Estimated by a model fitted to DFT

formula & space group & system & functional & result \\
\hline
4H-silicon carbide & P6$_{3}$mc & vanadium-on-Si substitution neighboring a vanadium-on-Si substitution & ML-estimated hybrid DFT (HSE06) & binding energy (positive if they attract) (between neutral defects) 0.48 eV \\
wurtzite GaN & - & Cl on N's site next to Si on N's site & ML-estimated HSE06 & neutral-state association energy 2.4 eV \\
polar orthorhombic HfO2 & - & Mg atom occupying a Hf site paired with interstitial Li & ML-estimated HSE06 & binding energy (positive if they attract) (Mg_Hf(+1) + Li_i(+1) → Mg_Hf–Li_i(+2)) 0.46 eV \\